{"formula": "ZnGeP2", "sg": "I-42d", "case": "Si on Ge's site", "xc": "ML-HSE06", "remark": "further charges may be stable", "(+1/0) level relative to the valence band maximum [eV]": 0.0}
{"formula": "orthorhombic CaAlO(BO3)", "sg": "Ccc2, no. 37", "case": "Pm_Ca defect", "xc": "ML-HSE06", "remark": "further charges may be stable; 4f levels left out", "(+1/0) level relative to the valence band maximum [eV]": 6.0}
{"formula": "HgZn7S8", "sg": "F-43m", "case": "Al on Zn's site", "xc": "ML-DD-RSH-CAM", "remark": "further charges may be stable", "(+1/0) level relative to the valence band maximum [eV]": 3.3}
{"formula": "triclinic antimony thiophosphate (SbPS4)", "sg": "P-1, no. 2", "case": "Cl_S defect", "xc": "ML-r2SCAN+rVV10 with HSE06 band edges", "remark": "further charges may be stable", "(+1/0) level relative to the valence band maximum [eV]": 1.6}
{"formula": "tetragonal diindium trisulfide", "case": "Fe_In defect", "xc": "ML-r2SCAN with HSE06 band edges", "remark": "further charges may be stable", "(+1/0) level relative to the valence band maximum [eV]": 0.5}
{"formula": "trigonal barium monotelluride (BaTe)", "sg": "P3221, no. 154", "case": "Ba_i defect", "xc": "ML-HSE06", "remark": "further charges may be stable", "(+1/0) level relative to the valence band maximum [eV]": 2.2}
{"formula": "orthorhombic Ru2Ge3", "sg": "Pbcn, no. 60", "case": "Sb_Ge defect", "xc": "ML-r2SCAN with HSE06 band edges", "remark": "further charges may be stable", "(+1/0) level relative to the valence band maximum [eV]": 0.9}
{"formula": "orthorhombic KBi2CuS4", "sg": "Cmc21, no. 36", "case": "Zn_Cu defect", "xc": "ML-r2SCAN with HSE06 band edges", "remark": "further charges may be stable", "(+1/0) level relative to the valence band maximum [eV]": 1.5}